Wherever a method is named below, the value is a machine-learned estimate of what it would give, not a calculation or measurement. Some random noise has been added.

For reference, the surrogate r2SCAN+rVV10 impurity-modified work of separation for an overlayer of Ag(111) on Ta-ended TaN(10-11) (tungsten carbide structure) with 10.7 atoms/nm² of C at the buried interface (remark: this method has passed no lab check, and failed one on pairs that react) is 1.88 J/m2.
In the surrogate r2SCAN+rVV10 description of the Rh(001)/A-type sesquioxide-type La2O3(0001) interface with 8.4 C atoms per square nanometre (remark: this method failed a lab check: a work of adhesion's change between two substrates), the relaxed separation energy per unit area is 1.6 J/m2.
Result for the interface between Sn(100) and B-ended aluminium diboride-type ScB2(11-21) containing a sheet density of 1.2e15 Zr atoms per cm² (remark: not checked against measurements), surrogate r2SCAN level, impurity-modified work of separation: about 2.9 J/m².
Surrogate r2SCAN predicts the separation energy per unit area (after relaxation, impurity kept on the side that minimizes the energy) for the Al(001)/Mo2C(110) (ζ-Fe2N structure) interface with 0.62 ML of Al (remark: not checked against measurements) to be about 1.8 J/m2.
For the interface between Ir(001) and pseudobrookite-type Ta3N5(011) containing F at a dose of 1.3e15 cm^-2 (remark: this method failed its lab check), the relaxed work of separation (impurity left on the energetically preferred surface) at the surrogate r2SCAN+rVV10 level of theory is 2.38 J/m2.
Method: surrogate r2SCAN; property: interfacial work of separation (both surfaces relaxed, impurity retained by the one that binds it more strongly); structure: Ti(0001) on HfC(001) (rock salt structure) with P at 1/2 monolayer coverage trapped beneath the film (remark: not checked against measurements); value: 1.90 J/m².
The relaxed work of separation (cost per unit area of detaching the film, with the impurity on the more favourable face) that surrogate r2SCAN+rVV10 assigns to β-gallia-type Ga2O3(100) coated with Cu(111), with F at 3.8 atoms per nm² at the boundary (remark: this method failed a lab check: a work of adhesion's change between two substrates) is about 0.6 J/m2.
In the case of the Pb(111)/ruthenium diboride-type RuB2(110) boundary decorated with B at 7.3 atoms per nm² (remark: this method has passed no lab check, and failed one on pairs that react), the interfacial work of separation (both surfaces relaxed, impurity retained by the one that binds it more strongly) from surrogate r2SCAN+rVV10 is 1.6 J/m2.
Modelling the Tl(0001)/TaC(001) (rock salt structure) boundary decorated with S at a dose of 5.0e14 cm^-2 (remark: this method has passed no lab check, and failed one on pairs that react) with surrogate r2SCAN+rVV10, one finds that the work of separation after relaxation is 1.08 J/m2.
Surrogate r2SCAN predicts the work of separation for the Bi(0001)/Mo2C(111) (ζ-Fe2N structure) stack with 2.7 atoms/nm² of Ti between the layers (remark: not checked against measurements) to be 2.0 J/m2.
We report the surrogate r2SCAN relaxed separation work (lower of the values for leaving the impurity on the film or on the substrate) for Ni(001) on MgO(001) (rock salt structure) with an amount of Ti equivalent to 1/3 ML where the two meet (remark: not checked against measurements) as 0.93 J/m2.
The table lists the surrogate r2SCAN+rVV10 work of separation for a layer of Ru(0001) on a substrate of tugarinovite-type MoO2(100) with 3.7e14 Mn atoms per square centimetre sandwiched between them (remark: this method has passed no lab check, and failed one on pairs that react) as about 2.8 J/m².
Modelling an overlayer of Pd(001) on RuO2(101) (rutile structure) with 0.25 ML of S at the buried interface (remark: not checked against measurements) with surrogate r2SCAN, one finds that the film-substrate work of separation (including relaxation, with the impurity remaining on the surface where it is more stable) is 0.8 J/m².
Checked the surrogate r2SCAN work of separation after relaxation for Sn(100) in contact with C49-type HfSi2(111) across an interface containing 1.33 ML of N (remark: not checked against measurements) and got 0.3 J/m2.
The predicted interfacial work of separation for the interface between Al3Sc(111) and anti-CdI2-type Ta2C(0001) containing N at 1/3 monolayer coverage (remark: this method has passed no lab check, and failed one on pairs that react), using surrogate r2SCAN+rVV10, is 3.34 J/m2.
What does surrogate r2SCAN give for the relaxed separation energy per unit area of the Na(110)/B-ended ZrB2(0001) (aluminium diboride structure) stack with 11.5 atoms/nm² of Al between the layers (remark: not checked against measurements)? about 1.0 J/m2.
The surrogate r2SCAN+rVV10 result for the relaxed interfacial work of separation of the Ag(001)/SiO2(0001) (quartz structure) boundary decorated with F impurities at 1.3e15 cm⁻² (remark: this method failed a lab check: a work of adhesion's change between two substrates) is 0.4 J/m².
